Machine-learning estimates, not calculations

A complex of substitutional Y on the Zr sublattice and a vacant Hf site in Hf0.5Zr0.5O2 in hafnia's polar orthorhombic form, with Hf and Zr in alternate (001) planes was studied in ML-predicted HSE06, where its energy released by the reaction Y_Zr(-1) + v_Hf(-2) → Y_Zr–v_Hf(-3) equals 0.11 eV.
Within ML-HSE06, cadmium replacing a tungsten atom paired with oxygen substituting for sulfur in bulk 2H-WS2 is found to have a fixed-charge binding energy for Cd_W(0) + O_S(0) → Cd_W–O_S(0) of 0.6 eV.
Ca on B's site next to a vacancy of B in cubic BAs in F-43m was studied in surrogate HSE06 (remark: shallow levels aren't counted), where its ε(-2/-3) − E_V equals 1.68 eV.
A single Be atom replacing Ge and S substituting for O on neighbouring sites in quartz-type GeO2 was studied in ML-HSE06, where its pair binding energy at total charge -1 equals 1.78 eV.
Within ML-HSE06, C at a Zr site next to a V_O vacancy in monoclinic ZrO2 (remark: shallow levels aren't counted) is found to have a (-2/-3) level measured from the valence band maximum of 4.76 eV.
The Ca_B-V_N pair in cubic BN was studied in ML-predicted HSE06, where its complex binding energy, Ca_B(0) + v_N(+1) → Ca_B–v_N(+1) equals 4.25 eV.
Within estimated HSE06, a complex of a Nb atom occupying a Hf site and W substituting for Hf in monoclinic HfO2 is found to have a defect-pair binding energy for Nb_Hf(+1) + W_Hf(+1) → Nb_Hf–W_Hf(+2) of -0.11 eV.
Within ML-HSE06, the Ge_Si substitutional defect immediately neighbouring substitutional La on the Si site in ZrSiO4 in I41/amd is found to have a Fermi-level-dependent binding energy at mid-gap of 0.02 eV.
In occupying one Si site as a nearest neighbour of Zr occupying one Si site in β-Si3N4 was studied in ML-predicted HSE06 (remark: shallow levels aren't counted), where its -1/-2 ionization level above the VBM equals 4.94 eV.
I on N's site next to Zn on Al's site in wurtzite AlN was studied in ML-HSE06, where its binding energy of the pair in charge state -1 equals 0.79 eV.
Within surrogate HSE06, substitutional Ge on the Ga sublattice paired with a C_i interstitial in wurtzite GaN (remark: shallow levels aren't counted) is found to have a transition level above valence band (+1/0) of 2.32 eV.
Within surrogate HSE06 hybrid DFT, aluminum at a substitutional site complexed with a vanadium interstitial in C in Fd-3m (remark: shallow levels aren't counted) is found to have a trap level E_t − E_v (0/−1) of 4.65 eV.
O substituting Si and migrating via a Si vacancy, q = -1 in SiC in F-43m (3C) was studied in estimated r2SCAN, where its migration barrier equals 6.07 eV.
Br replacing an O atom paired with a H_i interstitial in sapphire (Al2O3) was studied in ML-HSE06 (remark: shallow levels aren't counted), where its position of the +2/0 level above the VBM equals 5.1 eV.
Br occupying one O site immediately neighbouring S at a site normally held by O in wurtzite ZnO in P63mc was studied in ML-predicted HSE06, where its binding energy (positive if they attract) (Fermi level at the conduction band's bottom) equals -0.02 eV.
Within estimated HSE06, the Be_Y-S_O pair in bixbyite Y2O3 is found to have an energy lowering upon pairing, Be_Y(-1) + S_O(0) → Be_Y–S_O(-1) of 1.33 eV.
Within estimated HSE06, the 1NN complex of C substituting for Sc with the K_Sc substitutional defect in cubic Sc2O3 (remark: shallow levels aren't counted) is found to have a ε(+3/+2) − E_V of 0.05 eV.
F replacing an O atom paired with a Nb atom occupying a Ga site in beta-Ga2O3 in C2/m was studied in ML-predicted HSE06, where its fixed-charge binding energy for F_O(+1) + Nb_Ga(+2) → F_O–Nb_Ga(+3) equals -0.95 eV.
Within ML-predicted HSE06, Cl on S's site next to interstitial Mo in molybdenite (MoS2) in P63/mmc (remark: shallow levels aren't counted) is found to have a transition level below conduction band (+1/0) of 0.25 eV.
Substitutional Al on the Si site in the first coordination shell of a vacancy on the Si sublattice in silicon was studied in ML-predicted HSE06 (remark: shallow levels aren't counted), where its transition level above valence band (-1/-2) equals 1.08 eV.
An interstitial Fe atom paired with Mg on the W sublattice at nearest-neighbour distance in 2H-WSe2 in P63/mmc was studied in ML-HSE06, where its pair binding energy (Mg_W(-1) + Fe_i(+1) → Mg_W–Fe_i(0)) equals 1.87 eV.
Within surrogate HSE06, a complex of Fe in place of one In atom and S substituting for P in zinc-blende InP is found to have a Fermi-level-dependent binding energy at the conduction band's bottom of 0.6 eV.
The B-on-Be substitution paired with Zn occupying one Be site at nearest-neighbour distance in wurtzite BeO in P63mc was studied in ML-estimated HSE06 (remark: shallow levels aren't counted), where its energy of the -4/-5 transition above the valence band top equals 9.44 eV.
Within ML-HSE06, the Mn interstitial immediately neighbouring substitutional Te on the P site in zinc-blende GaP is found to have a defect-pair binding energy for Te_P(+1) + Mn_i(+1) → Te_P–Mn_i(+2) of -0.32 eV.